Machine-learning estimates, not calculations

According to ML-predicted DFT-HSE06, an arsenic–zirconium defect pair (As(O)–Zr(Si)) in α-quartz SiO2 (remark: shallow levels aren't counted) has a trap level Et − Ev (3+/2+) of 0.96 eV.
According to ML-estimated DFT-r2SCAN, lutetium diffusing interstitially in rhombohedral Al2O3 (R-3c, no. 167) (corundum, triply positive) has a migration barrier of 4.01 eV.
According to ML-DFT-HSE06, vanadium diffusing interstitially in GaAs (net charge 0) has a migration barrier of 1.16 eV.
At the ML-estimated DFT-HSE06 level, an iron–germanium defect pair (Fe(Al)–Ge(Al)) in AlN shows an E_bind ((Fe(Al)–Ge(Al))′′ formed from Fe(Al)′ + Ge(Al)′, energy cost of separating the pair) of -0.07 eV.
According to surrogate DFT-HSE06, niobium diffusing interstitially in GaN (net charge +4) has a migration barrier of 1.83 eV.
According to ML-DFT-HSE06, a manganese–nitrogen defect pair (Mn(i)–N(i)) in m-HfO2 (remark: shallow levels aren't counted) has a trap level Et − Ev (5+/4+) of 1.09 eV.
At the ML-DFT-r2SCAN level, platinum diffusing interstitially in tetragonal ZrO2 (P4_2/nmc, no. 137) (tetragonal, net charge +4) shows a migration barrier of 2.69 eV.
At the ML-estimated DFT-HSE06 level, Cl on S's site next to interstitial Co in 2H-MoS2 (P63/mmc) shows an E_bind ((Cl(S)–Co(i))^× formed from Cl(S)^× + Co(i)^×, energy cost of separating the pair) of 0.29 eV.
At the ML-predicted DFT-HSE06 level, a gallium–beryllium defect pair (Ga(Si)–Be(i)) in Si shows an E_bind (Fermi energy at mid-gap, energy cost of separating the pair) of 1.18 eV.
According to ML-predicted DFT-HSE06, Si on C's site next to interstitial Cu in C (Fd-3m) has an E_bind (Fermi energy at the valence band edge, energy cost of separating the pair) of 0.09 eV.
At the ML-estimated DFT-r2SCAN level, vacancy-mediated nitrogen diffusion on the silicon sublattice in hexagonal SiC (P6_3mc, no. 186) (4H, singly negative) shows a migration barrier of 6.33 eV.
According to ML-DFT-HSE06, Be on Zn's site next to Li on Zn's site in wurtzite ZnO (P63mc) has an E_bind ((Be(Zn)–Li(Zn))′ formed from Be(Zn)^× + Li(Zn)′, energy cost of separating the pair) of 0.03 eV.
According to ML-predicted DFT-HSE06, interstitial Fe next to interstitial H in β-Ga2O3 (C2/m) has an E_bind (neutral defects, energy cost of separating the pair) of 0.31 eV.
According to ML-DFT-HSE06, a germanium–zirconium defect pair (Ge(Si)–Zr(Si)) in beta-Si3N4 has an E_bind ((Ge(Si)–Zr(Si))^× formed from Ge(Si)^× + Zr(Si)^×, energy cost of separating the pair) of -0.05 eV.
At the estimated DFT-HSE06 level, a bromine–lanthanum defect pair (Br(Se)–La(W)) in 2H-WSe2 (remark: shallow levels aren't counted) shows a trap level Et − Ev (+/0) of 0.07 eV.